Estimates, from a fitted model

Columns: ML-estimated fundamental gap [eV]; ML-estimated bulk modulus [GPa]
Ni3Bi0.45Se2.55O10H2, 3.41 67
Ge0.2Si0.8O, 3.14 51
Ba2CaWO5.8S0.2, 3.13 120
Li2SrSi (space group P2_1/c, #14), 0.92 33
Gd5PbKO9, 4.08 110
Cu2CdGeS0.3Se3.7, 1.32 65
Li4Cs3B7S14, 3.68 19
CuGaTlS3, 1.66 47
FeEu2Si2S6O, 2.10 52
AuScP2S6, 1.89 29
SnLi2Rb2S4 (space group Ibam, #72), 3.17 22
GdLiSe2, 2.68 42
Ca0.7Ba0.3AgAs, 0.49 58
Ca3Se3ClO8, 4.77 49
SeFeO3, 2.61 66
Zn0.95Sr0.05Bi2S6, 1.25 45